According to an ML model of a dielectric-dependent hybrid + spin-orbit coupling, the PbZrO₃/BaGeO₃ interface on SrTiO₃(001) (remark: this method failed a lab check) has a VBM of PbZrO₃ relative to BaGeO₃ of 0.84 eV. At the ML model of a dielectric-dependent hybrid + spin-orbit coupling level, the CaₓPb₁₋ₓZrO₃ (x = 0.5)/PbZrₓTi₁₋ₓO₃ (x = 0.25) interface on Sr₀.₅Ca₀.₅Zr₀.₇₅Ti₀.₂₅O₃(001) (remark: this method failed a lab check) shows a VBM of Ca₀.₅Pb₀.₅ZrO₃ relative to PbZr₀.₂₅Ti₀.₇₅O₃ of 0.06 eV. At the ML model of a dielectric-dependent hybrid + spin-orbit coupling level, Ba0.5Sr0.5Sn0.5Ti0.5O3/KTa0.75Sb0.25O3 on K0.5Na0.5NbO3(001) (remark: this method failed a lab check) shows a VBM of Ba₀.₅Sr₀.₅Sn₀.₅Ti₀.₅O₃ relative to KTa₀.₇₅Sb₀.₂₅O₃ of 0.19 eV. At the ML model of a dielectric-dependent hybrid + spin-orbit coupling level, the LaAlₓLu₁₋ₓO₃ (x = 0.25)/Sr₀.₅Pb₀.₅Hf₀.₇₅Ge₀.₂₅O₃ interface on KTaO₃(001) (remark: this method failed a lab check) shows a VBM of LaAl₀.₂₅Lu₀.₇₅O₃ relative to Sr₀.₅Pb₀.₅Hf₀.₇₅Ge₀.₂₅O₃ of -0.15 eV. At the ML model of a dielectric-dependent hybrid + spin-orbit coupling level, La0.5Y0.5Al0.5Ga0.5O3/SrZr0.75Hf0.25O3 on BiScO3(001) (remark: this method failed a lab check) shows a VBM of La₀.₅Y₀.₅Al₀.₅Ga₀.₅O₃ relative to SrZr₀.₇₅Hf₀.₂₅O₃ of 0.44 eV. At the ML model of a dielectric-dependent hybrid + spin-orbit coupling level, Sr0.5Ca0.5Hf0.5Sn0.5O3/SrSn0.5Ge0.5O3 on KTaO3(001) (remark: this method failed a lab check) shows a VBM of Sr₀.₅Ca₀.₅Hf₀.₅Sn₀.₅O₃ relative to SrSn₀.₅Ge₀.₅O₃ of -0.36 eV. At the ML model of a dielectric-dependent hybrid + spin-orbit coupling level, the β-(AlₓGa₁₋ₓ)₂O₃ (x = 0.375)/β-(InₓGa₁₋ₓ)₂O₃ (x = 0.125) interface on β-Al₀.₅Ga₁.₅O₃(010) (remark: this method failed a lab check) shows a VBM of β-Al₀.₇₅Ga₁.₂₅O₃ relative to β-In₀.₂₅Ga₁.₇₅O₃ of 0.03 eV. According to an ML model of a dielectric-dependent hybrid + spin-orbit coupling, the Ba₀.₅Sr₀.₅Zr₀.₂₅Sn₀.₇₅O₃/SrHfₓSn₁₋ₓO₃ (x = 0.5) interface on K₀.₅Ag₀.₅TaO₃(001) (remark: this method failed a lab check) has a VBM of Ba₀.₅Sr₀.₅Zr₀.₂₅Sn₀.₇₅O₃ relative to SrHf₀.₅Sn₀.₅O₃ of 0.05 eV. According to an ML model of a dielectric-dependent hybrid + spin-orbit coupling, the AgTaₓNb₁₋ₓO₃ (x = 0.75)/KTaO₃ interface on Sr₀.₅Pb₀.₅ZrO₃(001) (remark: this method failed a lab check) has a VBM of AgTa₀.₇₅Nb₀.₂₅O₃ relative to KTaO₃ of 0.47 eV. According to an ML model of a dielectric-dependent hybrid + spin-orbit coupling, the PbTiO₃/PbSnO₃ interface on KSbO₃(001) (remark: this method failed a lab check) has a VBM of PbTiO₃ relative to PbSnO₃ of 0.61 eV. At the ML model of a dielectric-dependent hybrid + spin-orbit coupling level, the β-Al₀.₇₅In₀.₅Ga₀.₇₅O₃/β-(AlₓGa₁₋ₓ)₂O₃ (x = 0.125) interface on β-In₀.₅Ga₁.₅O₃(010) (remark: this method failed a lab check) shows a VBM of β-Al₀.₇₅In₀.₅Ga₀.₇₅O₃ relative to β-Al₀.₂₅Ga₁.₇₅O₃ of -0.07 eV. At the ML model of a dielectric-dependent hybrid + spin-orbit coupling level, the NaSbO₃/AgSbO₃ interface on NdGaO₃(001) (remark: this method failed a lab check) shows a VBM of NaSbO₃ relative to AgSbO₃ of -1.56 eV. At the ML model of a dielectric-dependent hybrid + spin-orbit coupling level, PbTiO3/YScO3 on KTaO3(001) (remark: this method failed a lab check) shows a VBM of PbTiO₃ relative to YScO₃ of 1.10 eV. At the ML model of a dielectric-dependent hybrid + spin-orbit coupling level, the KTaO₃/SrₓCa₁₋ₓTiO₃ (x = 0.5) interface on CaSnO₃(001) (remark: this method failed a lab check) shows a VBM of KTaO₃ relative to Sr₀.₅Ca₀.₅TiO₃ of -0.36 eV. At the ML model of a dielectric-dependent hybrid + spin-orbit coupling level, the PbHfₓTi₁₋ₓO₃ (x = 0.25)/YLuO₃ interface on PbSnO₃(001) (remark: this method failed a lab check) shows a VBM of PbHf₀.₂₅Ti₀.₇₅O₃ relative to YLuO₃ of 0.56 eV. According to an ML model of a dielectric-dependent hybrid + spin-orbit coupling, the BaZrO₃/KNbO₃ interface on La₀.₅Bi₀.₅ScO₃(001) (remark: this method failed a lab check) has a VBM of BaZrO₃ relative to KNbO₃ of -0.47 eV.